# Surrogate-model predictions

Calculations on non-crystalline Al2O3/Ta2O5-doped HfO2 (18.8 mol% Al2O3 and 2.4 mol% Ta2O5) with ML-r2SCAN with HSE06's shift (remark: a learned potential made the glass; this method failed a lab check) yield a predicted Tauc gap of 5.4 eV.
With ML-r2SCAN with HSE06's shift, we obtain for amorphous Ti83Mg17 oxide (remark: a learned potential made the glass; this method failed a lab check) a predicted Tauc gap of 4.1 eV.
Calculations on non-crystalline Se64Sn19Ga12Ge5 with ML-r2SCAN with HSE06's shift (remark: a learned potential made the glass; this method failed a lab check) yield a predicted Tauc gap of 1.1 eV.
Calculations on non-crystalline Te37Sb35S28 with ML-r2SCAN with HSE06's shift (remark: a learned potential made the glass; this method failed a lab check) yield a predicted Tauc gap of 0.9 eV.
Calculations on amorphous Mo oxynitride with 50% N with ML-r2SCAN with HSE06's shift (remark: a learned potential made the glass; this method failed a lab check) yield a predicted Tauc gap of 2.8 eV.
With ML-r2SCAN with HSE06's shift, we obtain for amorphous Zr80Si20 oxide (remark: a learned potential made the glass; this method failed a lab check) a predicted Tauc gap of 5.2 eV.
Calculations on amorphous Ta58Zr27Nb15 oxide with ML-r2SCAN with HSE06's shift (remark: a learned potential made the glass; this method failed a lab check) yield a predicted Tauc gap of 4.5 eV.
Calculations on non-crystalline Se74Sb15Ge7Te4 with ML-r2SCAN with HSE06's shift (remark: a learned potential made the glass; this method failed a lab check) yield a predicted Tauc gap of 1.3 eV.